Crystal & Method & Remark & Unrelaxed W$_{sep}$ [J m-2] \\
\hline
SrW on amorphous HfO2 & ML-r²SCAN & a learned potential made the glass & 2.5 \\
Rh$_{3}$Mg deposited on HfSiO$_{4}$ & ML-r²SCAN & a learned potential made the glass & 1.6 \\
Cd$_{3}$Rh deposited on ZrO$_{2}$ & ML-r²SCAN & a learned potential made the glass & 0.6 \\
PdRe deposited on ZrO$_{2}$ & ML-r²SCAN & a learned potential made the glass & 1.4 \\
crystalline MoAlC$_{2}$ deposited on HfSiO$_{4}$, interfacial oxygen 4.5 nm⁻² & ML-r²SCAN & a learned potential made the glass & 1.9 \\
Ni$_{3}$Mo deposited on ZrO$_{2}$, interfacial oxygen 2 nm⁻² & ML-r²SCAN & a learned potential made the glass & 2.7 \\
Pt3Cr on amorphous HfSiO4 with 7 O/nm² between them & ML-r²SCAN & a learned potential made the glass & 1.4 \\
V3Ni on amorphous ZrO2 & ML-r²SCAN & a learned potential made the glass & 3.4 \\